Properties predicted by machine learning for materials that may not exist (not first-principles results).

| Crystal | Space group | Theory | Abbe number |
|---|---|---|---|
| CdMnTi$_{8}$P$_{12}$O$_{48}$ | R$\bar{3}$, rhombohedral | ML-r2SCAN+U shifted to the HSE06 gap | 23.8 |
| CrBaCl$_{2}$F$_{3}$ | C2/m, monoclinic | ML-r2SCAN+rVV10 shifted to the HSE06 gap | 41.1 |